Output of a DFT surrogate (not calculations)

ML-DFT (r2SCAN) run on Hf6Ni7Ga16 (110) surface (space group Fm-3m) finished: work function φ = 4.4 eV
ML-DFT (r2SCAN) run on molybdenum diphosphide (space group C2/m) finished: electron-phonon resistivity at 300 K = 46 micro-ohm cm
ML-DFT (r2SCAN) run on Sn3Ga2Al (space group Imma) finished: E_form = 0.1 eV/atom
ML-r²SCAN+rVV10 run on Na5Cd4ReO10 (space group C2/m), Re and O on each other's sites, charge: 0 finished: total energy change on exchanging the positions of two nearby atoms = 8.3 eV